{"formula": "Rb₂P₄Se₉", "sg": "#9", "xc": "ML-r2SCAN and r2SCAN+rVV10", "static dielectric constant": 8}